Estimated by a model fitted to DFT

2H-AlN, Sn–Ge complex (Sn_Al–Ge_Al); estimated HSE06; binding energy (positive if they attract) (Ge_Al(+1) + Sn_Al(-1) → Ge_Al–Sn_Al(0)): 0.68 eV
4H-SiC [P63mc], Mg on Si's site next to S on C's site; surrogate HSE06; binding energy (positive if they attract) (Mg_Si(-1) + S_C(+2) → Mg_Si–S_C(+1)): 1.86 eV
wurtzite GaN [P63mc], Mg on Ga's site next to a vacancy of Ga; ML-estimated HSE06; binding energy (positive if they attract) (Mg_Ga(-1) + v_Ga(-2) → Mg_Ga–v_Ga(-3)): -0.62 eV
bixbyite In2O3, Be–As complex (Be_In–As_O); ML-estimated HSE06; binding energy (positive if they attract) (As_O(+3) + Be_In(-1) → As_O–Be_In(+2)): 3.18 eV
m-ZrO2, Zn–Ca complex (Zn_Zr–Ca_Zr); ML-HSE06; binding energy (positive if they attract) (Ca_Zr(0) + Zn_Zr(-2) → Ca_Zr–Zn_Zr(-2)): 1.14 eV
m-HfO2, vacancy–B complex (Vac_O–B_Hf); ML-predicted HSE06; binding energy (positive if they attract) (B_Hf(-1) + v_O(+2) → B_Hf–v_O(+1)): 1.83 eV
α-quartz SiO2 [P3221], Al on Si's site next to interstitial O; ML-HSE06; binding energy (positive if they attract) (Al_Si(0) + O_i(0) → Al_Si–O_i(0)): 1.67 eV
α-Al2O3 [R-3c], Ta–Ge complex (Ta_Al–Ge_Al); ML-HSE06; binding energy (positive if they attract) (Ge_Al(-1) + Ta_Al(+1) → Ge_Al–Ta_Al(0)): 1.39 eV
rutile GeO2, N–Fe complex (N_i–Fe_i); surrogate HSE06; binding energy (positive if they attract) (Fe_i(+2) + N_i(+1) → Fe_i–N_i(+3)): 0.43 eV
Si-I, S–Ag complex (S_Si–Ag_Si); ML-HSE06; binding energy (positive if they attract) (Ag_Si(0) + S_Si(+1) → Ag_Si–S_Si(+1)): 1.94 eV
2H-MoS2, N–Mn complex (N_i–Mn_Mo); estimated HSE06; binding energy (positive if they attract) (Mn_Mo(0) + N_i(0) → Mn_Mo–N_i(0)): 0.86 eV
ZB InP, W–Se complex (W_In–Se_P); ML-predicted HSE06; binding energy (positive if they attract) (Se_P(+1) + W_In(+1) → Se_P–W_In(+2)): -0.05 eV
beta-Si3N4 [P63/m], C on N's site next to Fe on Si's site; ML-HSE06; binding energy (positive if they attract) (C_N(+1) + Fe_Si(0) → C_N–Fe_Si(+1)): 0.85 eV
h-BN [P63/mmc], F on N's site next to interstitial N; ML-HSE06; binding energy (positive if they attract) (F_N(0) + N_i(-2) → F_N–N_i(-2)): 5.3 eV
anatase TiO2 [I4_1/amd], F–Ca complex (F_i–Ca_Ti); ML-HSE06; binding energy (positive if they attract) (Ca_Ti(0) + F_i(-1) → Ca_Ti–F_i(-1)): 1.18 eV
diamond-cubic Ge, Te–Mg complex (Te_Ge–Mg_Ge); estimated HSE06; binding energy (positive if they attract) (Fermi level at the conduction band's bottom): 1.54 eV
beta-Ga2O3 [C2/m], Ba on Ga's site next to interstitial C; estimated HSE06; binding energy (positive if they attract) (between neutral defects): 2.84 eV
rutile SnO2, Cd–Be complex (Cd_Sn–Be_Sn); ML-predicted HSE06; binding energy (positive if they attract) (Fermi level at mid-gap): 0.75 eV
cubic diamond (C), Mn–Ge complex (Mn_i–Ge_C); ML-HSE06; binding energy (positive if they attract) (Ge_C(0) + Mn_i(+1) → Ge_C–Mn_i(+1)): 0.44 eV
hafnon (HfSiO4), Zn–Sb complex (Zn_Hf–Sb_Si); ML-predicted HSE06; binding energy (positive if they attract) (Fermi level at mid-gap): 1.16 eV
zincblende GaSb [F-43m], Te–K complex (Te_Sb–K_Ga); estimated HSE06; binding energy (positive if they attract) (Fermi level at the conduction band's bottom): 0.88 eV
CuAu-type In0.5Ga0.5As, Cl–Y complex (Cl_i–Y_Ga), chemically ordered alloy; ML-predicted HSE06; binding energy (positive if they attract) (Y_Ga(0) + Cl_i(+1) → Y_Ga–Cl_i(+1)): 0.34 eV
wurtzite ZnO [P6_3mc], Se–Ni complex (Se_O–Ni_Zn); ML-estimated HSE06; binding energy (positive if they attract) (Ni_Zn(+1) + Se_O(0) → Ni_Zn–Se_O(+1)): 0.54 eV
ZnTe (zinc telluride) [F-43m], Cl–Cd complex (Cl_Te–Cd_Zn); estimated HSE06; binding energy (positive if they attract) (Fermi level at mid-gap): 0.29 eV